AlNi$_{3}$La$_{3}$ (space group Cmcm, No. 63) was studied in ML-r2SCAN+rVV10, where its bulk modulus equals 70 GPa.
Within ML-HSE06, Sr$_{7}$Br$_{2}$F$_{12}$ (space group P$\bar{6}$, No. 174) is found to have a high-frequency relative permittivity of 2.49.
Within ML-r2SCAN+U, Nb$_{2}$MnHfNa$_{4}$O$_{8}$ (space group P4$_{2}$/nmc, No. 137) (at 300 K) is found to have a κ$_{lat}$ without phonon-isotope scattering of 6.1 W/(m·K).
Within ML-r2SCAN+U, Mn$_{2}$MgGeO$_{6}$ (space group R3, No. 146) is found to have a G of 86 GPa.
Within ML-HSE06 + spin-orbit coupling, the In$_{0.3125}$Ga$_{0.6875}$As$_{0.25}$P$_{0.75}$–Al$_{0.1875}$Ga$_{0.8125}$As$_{0.9375}$Sb$_{0.0625}$ heterointerface on a (001) GaAs substrate (remark: this method failed a lab check) is found to have a CBO (Al$_{0.1875}$Ga$_{0.8125}$As$_{0.9375}$Sb$_{0.0625}$ − In$_{0.3125}$Ga$_{0.6875}$As$_{0.25}$P$_{0.75}$) of -0.02 eV.
Cmcm Y3Ge4(001) on R-3m Bi2Te3(0001) was studied in ML-r2SCAN+rVV10 with HSE06 band edges (remark: this method failed a lab check), where its n-type barrier height equals -0.77 eV.
Within ML-r2SCAN with HSE06 band edges, the 4H-SiC(0001)/Fe$_{3}$Si interface (remark: this method failed a lab check) is found to have an n-type barrier height of 1.17 eV.
Within ML-r2SCAN, NbHfAs$_{2}$Se$_{2}$ (space group Imm2, No. 44) is found to have a plasma energy of 3.01 eV.
Within ML-HSE06, the (10-10) surface of Be11Te3S8 (space group P-6) (from the bulk band edges) is found to have an E$_{vac}$ − E$_{VBM}$ of 5.90 eV.
Nb$_{5}$Sb(100) (space group Cmmm, No. 65) was studied in ML-r2SCAN+rVV10, where its surface energy per unit area equals 2.23 J/m^2.
Within ML-r2SCAN, ZrMg$_{2}$O$_{4}$(11$\bar{1}$) (space group C2/m, No. 12) is found to have a surface energy per unit area of 1.02 J/m^2.
The (104) surface of Ti4RhIn3 (space group P4/mmm) was studied in ML-r2SCAN, where its E$_{vac}$ − E$_{F}$ equals 4.28 eV.
Within ML-r2SCAN+rVV10, AuAg$_{5}$La$_{6}$ (space group Cmmm, No. 65) is found to have a bulk modulus of 60 GPa.
Ni$_{5}$AlAs (space group Cmm2, No. 35) was studied in ML-r2SCAN, where its orientation-averaged linear expansion coefficient α(300 K) equals 11.8 ppm/K.
Au$_{6}$MgY$_{5}$(105) (space group Immm, No. 71) was studied in an ML model of the study of adsorption in HSE06+D4 (starting from r2SCAN's structures), where its E$_{ads}$(H) from HSE06+D4 equals -0.68 eV.
Within ML-HSE06+D3, GeC$_{3}$P$_{4}$O$_{12}$N$_{8}$H$_{20}$ (space group P1, No. 1) is found to have a predicted electronic band gap of 5.84 eV.
Within ML-r2SCAN+rVV10, BiPtLaAs (space group Cmcm, No. 63) is found to have a ΔH$_{f}$ of -0.98 eV/atom.
the 6H-SiC(0001)/RhO$_{2}$ interface was studied in ML-r2SCAN with HSE06 band edges (remark: this method failed a lab check), where its n-type barrier height equals 1.62 eV.
Within ML-r2SCAN+rVV10, phosphorus aluminum silicon oxide glass (Al/(P+Al+Si) = 0.36, Si/(P+Al+Si) = 0.22) (remark: a learned potential made the glass) is found to have a Young modulus of 65 GPa.
Within ML-r2SCAN, Rh$_{9}$Sn$_{4}$LaCa$_{9}$(110) (space group P4/mmm, No. 123) is found to have an E$_{vac}$ − E$_{F}$ of 2.96 eV.
ordered Fr$_{7}$K$_{3.5}$Rb$_{0.5}$LiBr$_{4}$O$_{4}$ (space group P2$_{1}$, No. 4) was studied in ML-r2SCAN+rVV10, where its predicted electronic band gap equals 1.70 eV.
BaZnC$_{2}$O$_{6}$ (space group R$\bar{3}$, No. 148) was studied in ML-r2SCAN+rVV10, where its bulk modulus equals 86 GPa.
Within ML-r2SCAN, a neutral N vacancy in AcZr4N3 (space group P63/mmc) (N-rich) is found to have an energy of formation of 3.85 eV.
Within ML-r2SCAN+rVV10, C$_{7}$H$_{7}$BrO (space group P2$_{1}$, No. 4) is found to have a ΔH$_{f}$ of -0.13 eV/atom.
KMgF3 (space group Pnma) was studied in ML-r2SCAN, where its clamped-ion permittivity ε$_{∞}$ computed with the r2SCAN functional equals 1.99.
Within ML-r2SCAN+rVV10, Ti$_{3}$CoS$_{6}$ (space group P4/mmm, No. 123) is found to have a ΔH$_{f}$ of -1.35 eV/atom.
Within ML-HSE06 + spin-orbit coupling, the GaSb–In$_{0.4375}$Al$_{0.5625}$As$_{0.875}$P$_{0.125}$ heterointerface on a (001) InAs substrate (remark: this method failed a lab check) is found to have a CBO (In$_{0.4375}$Al$_{0.5625}$As$_{0.875}$P$_{0.125}$ − GaSb) of -0.22 eV.
SnAl$_{2}$Sc$_{3}$Hf (space group Cmmm, No. 65) was studied in ML-r2SCAN, where its bulk modulus equals 85 GPa.
RuMn$_{3}$TiP$_{4}$(010) (space group Pmc2$_{1}$, No. 26) was studied in ML-r2SCAN+rVV10, where its E$_{vac}$ − E$_{F}$ equals 4.68 eV.
Within ML-r2SCAN+rVV10 with HSE06 band edges, the $\mathrm{Rh_{Na}}$ defect in ThCu$_{2}$Na$_{2}$S$_{4}$ (space group C2/m, No. 12) (in the growth that favours it most) (remark: further charges may be stable) is found to have a formation energy with the Fermi level at midgap of 1.74 eV.
Within ML-r2SCAN+rVV10, rhombohedral Ti$_{8}$C$_{5}$(0001)/cubic CaSe(100) (remark: this method failed a lab check) is found to have a W$_{sep}$ of 1.37 J/m^2.
Within ML-r2SCAN, Nb$_{8}$Mn$_{16}$Ta$_{3}$Sc$_{9}$ (space group P2/m, No. 10) is found to have a ΔH$_{f}$ of -0.02 eV/atom.